Neural-network predictions (not first-principles results):

Calculations on Ti2Pd3Pt (space group Cmmm) with ML-r2SCAN yield a ΔEf of -0.68 eV atom⁻¹.
Calculations on Mg2SeBr2 (space group P-3m1, no. 164) with ML-r2SCAN yield a ΔEf of -1.60 eV atom⁻¹.
Calculations on N on O's site in SiO2 (space group P3221) with ML-r2SCAN (remark: further charges may be stable) yield an acceptor level (0/-) above Ev of 3.68 eV.
With ML-HSE06, we obtain for a SnZnF6(10-14) slab (space group R-3, no. 148) (from the bulk band edges) a VBM depth below vacuum of 11.91 eV.
Calculations on Sn6Ga4CaSr (space group Pmc21, no. 26) with ML-r2SCAN yield a B0 of 45.1 GPa.
Calculations on C2/m Ni3Sn4(001) on P3221 SiO2(10-10) with ML-r2SCAN+rVV10 with HSE06 band edges (remark: this method failed a lab check) yield a ΦBn of 3.93 eV.
With ML-HSE06, we obtain for a Ga2Ca3As4(110) slab (space group Pnnm, no. 58) (from the bulk band edges) a VBM depth below vacuum of 3.72 eV.
Calculations on a hafnium dihydride (101)/cubic lanthanum oxide (110) stack with ML-r2SCAN+rVV10 (remark: this method failed a lab check) yield a separation work of 1.17 J/m^2.
Calculations on the (111) surface of Al4VAs3O16 (space group P21) (from the bulk band edges) with ML-r2SCAN+U yield a VBM depth below vacuum of 8.25 eV.
With ML-HSE06, we obtain for Ca2Rb3H4F3 (space group P21, no. 4) an estimated energy band gap of 4.98 eV.
Calculations on Lu2WO6(100) with a tantalum carbide (100) overlayer with ML-r2SCAN+rVV10 with HSE06 band edges (remark: this method failed a lab check) yield a ΦBn of 0.56 eV.
Calculations on the junction between lead titanate and KxNa1−xNbO3 (x = 0.5), pseudomorphic on SrTiO3(001) with an ML model of a dielectric-dependent hybrid + spin-orbit coupling (remark: this method failed a lab check) yield a VBM of the first layer relative to the second layer of 1.16 eV.
Calculations on the indium oxide (11−20) (corundum type)–iridium(001) interface with ML-r2SCAN+rVV10 with HSE06 band edges yield a ΦBn of -0.24 eV.
Calculations on a fluorine-for-oxygen substitution (F_O) in MgSeO4 (space group Cmcm, no. 63) with ML-DD-RSH-CAM (remark: further charges may be stable) yield a donor level (+/0) above Ev of 4.00 eV.
Calculations on N2H6LiO3PS (space group P21/c, no. 14) with ML-r2SCAN+rVV10 yield a B0 of 29.1 GPa.
With ML-r2SCAN with HSE06 band edges, we obtain for an arsenic-for-antimony substitution (As_Sb) in CaSrSbF (space group P4/nmm, no. 129) (optimal growth conditions for forming the defect) (remark: further charges may be stable) a defect formation energy E^f for a mid-gap Fermi level of 0.03 eV.